According to ML-HSE06, BaSrSn2Se4 in P2/m has an estimated band gap of 1.67 eV.
At the ML-HSE06 level, Zn2SbAc in Pca21 shows an estimated band gap of 0.00 eV.
According to ML-HSE06, Cs2AgTaS4 in Fddd has an estimated band gap of 3.58 eV.
According to ML-HSE06, Bi2TeS6 in Cmc21 has an estimated band gap of 1.31 eV.
At the ML-GW (G₀W₀@r2SCAN) level, P2Se5 in I-4 shows an estimated band gap of 2.87 eV.
At the ML-GW (G₀W₀@HSE06) level, K2BaNi2TeO9 in P63/mmc shows an estimated band gap of 4.38 eV.
According to ML-HSE06, BaPbMnO3 in C2/m has an estimated band gap of 2.21 eV.
At the ML-HSE06 level, CdMn2O8 in P-3 shows an estimated band gap of 2.96 eV.